Surrogate-model predictions

{"formula": "tantalum nitride (10-11) (P-6m2) on top of lanthanum oxysulfide (0001)", "xc": "ML-predicted r²SCAN+rVV10", "remark": "this method failed a lab check: work of separation", "work of separation [J/m²]": 2.15}
{"formula": "interface between nickel(001) and MnP-structured nickel monosilicide (210)", "xc": "ML-predicted r²SCAN+rVV10", "remark": "this method has passed no lab check, and failed one on pairs that react", "work of separation [J/m²]": 4.16}
{"formula": "thorium monophosphide (100) on top of lanthanum antimonide (100)", "xc": "ML-predicted r²SCAN+rVV10", "work of separation [J/m²]": 0.93}
{"formula": "praseodymium hexaboride (111) on top of molybdenum phosphide (0001)", "xc": "ML-predicted r²SCAN+rVV10", "work of separation [J/m²]": 3.71}
{"formula": "potassium hydride (110) on top of NaErS2(10-14)", "xc": "ML-predicted r²SCAN+rVV10", "work of separation [J/m²]": 0.5}
{"formula": "tantalum diboride (10-11) on top of palladium diarsenide (110)", "xc": "ML-predicted r²SCAN+rVV10", "work of separation [J/m²]": 1.87}
{"formula": "rhodium silicide (100) on top of lanthanum monotelluride (100)", "xc": "ML-predicted r²SCAN+rVV10", "work of separation [J/m²]": 2.03}
{"formula": "Fm-3m Co2MnGa(110) on P4132 Nb3Al2C(110)", "xc": "ML-predicted r²SCAN+rVV10", "work of separation [J/m²]": 3.87}
{"formula": "Ga(010) on SnO2(110) (rutile structure)", "xc": "ML-predicted r²SCAN+rVV10", "remark": "this method failed a lab check: a work of adhesion's change between two substrates", "work of separation [J/m²]": 1.72}
{"formula": "Pnma HfSi(001) on Im-3m Li(110)", "xc": "ML-predicted r²SCAN+rVV10", "work of separation [J/m²]": 1.83}
{"formula": "tantalum phosphide (101) on top of Co2MnGe(111)", "xc": "ML-predicted r²SCAN+rVV10", "work of separation [J/m²]": 4.48}
{"formula": "P6/mmm ScB2(0001) on P-62m SrP(10-10)", "xc": "ML-predicted r²SCAN+rVV10", "remark": "this method failed a lab check: work of separation", "work of separation [J/m²]": 2.48}
{"formula": "Cu3Al(001) on top of Ba2ZrO4(001)", "xc": "ML-predicted r²SCAN+rVV10", "remark": "this method failed a lab check: work of separation", "work of separation [J/m²]": 1.45}
{"formula": "ruthenium diboride (100) on top of SrSn(001)", "xc": "ML-predicted r²SCAN+rVV10", "work of separation [J/m²]": 1.75}
{"formula": "Fm-3m TbN(100) on I4/mcm Ba3SiO5(001)", "xc": "ML-predicted r²SCAN+rVV10", "work of separation [J/m²]": 0.75}
{"formula": "La(001) on KCl(110) (rock salt structure)", "xc": "ML-predicted r²SCAN+rVV10", "remark": "this method failed a lab check: a work of adhesion's change between two substrates", "work of separation [J/m²]": 0.59}
{"formula": "TaNi2(001) on top of tantalum hemicarbide (10-10)", "xc": "ML-predicted r²SCAN+rVV10", "work of separation [J/m²]": 6}
{"formula": "YPt3(100) on top of Sr2Ru3O10(10-1)", "xc": "ML-predicted r²SCAN+rVV10", "work of separation [J/m²]": 3.59}
{"formula": "Fm-3m Ag(111) on R-3m Ti5Al2C3(0001)", "xc": "ML-predicted r²SCAN+rVV10", "work of separation [J/m²]": 3.24}
{"formula": "zirconium digermanide (010) on top of YGe(001)", "xc": "ML-predicted r²SCAN+rVV10", "work of separation [J/m²]": 2.13}
{"formula": "Pm-3m PrCd(110) on I41/amd Sn(100)", "xc": "ML-predicted r²SCAN+rVV10", "work of separation [J/m²]": 1.72}
{"formula": "SrMg(100) on top of titanium digermanide (010)", "xc": "ML-predicted r²SCAN+rVV10", "work of separation [J/m²]": 2.1}
{"formula": "Mo2GaC(0001) on top of CoGa(111)", "xc": "ML-predicted r²SCAN+rVV10", "work of separation [J/m²]": 4.92}
{"formula": "gold(100) on top of lithium iodide (111)", "xc": "ML-predicted r²SCAN+rVV10", "remark": "this method failed a lab check: work of separation", "work of separation [J/m²]": 0.59}
{"formula": "Fm-3m Ni(110) on P63/mmc CuS(0001)", "xc": "ML-predicted r²SCAN+rVV10", "work of separation [J/m²]": 2.87}
{"formula": "praseodymium(0001) on top of HfMo2(100)", "xc": "ML-predicted r²SCAN+rVV10", "work of separation [J/m²]": 3.08}
{"formula": "NiAl(110) on Sr-ended SrHfO3(101) (orthorhombic perovskite structure)", "xc": "ML-predicted r²SCAN+rVV10", "remark": "this method failed a lab check: a work of adhesion's change between two substrates", "work of separation [J/m²]": 1.31}
{"formula": "Fm-3m GeTe(111) on P-3m1 ZrS2(0001)", "xc": "ML-predicted r²SCAN+rVV10", "work of separation [J/m²]": 0.31}
{"formula": "P-62m TaN(10-10) on C2/m Ni3Sn4(100)", "xc": "ML-predicted r²SCAN+rVV10", "work of separation [J/m²]": 3.71}
{"formula": "P4/nmm LaCuOS(101) on I41/amd ZrSiO4(110)", "xc": "ML-predicted r²SCAN+rVV10", "work of separation [J/m²]": 0.76}
{"formula": "La3TaO7(001) on top of ruthenium monosilicide (110)", "xc": "ML-predicted r²SCAN+rVV10", "work of separation [J/m²]": 1.57}
{"formula": "magnesium(10-11) on top of Cu2MgSiS4(010)", "xc": "ML-predicted r²SCAN+rVV10", "remark": "this method failed a lab check: work of separation", "work of separation [J/m²]": 0.71}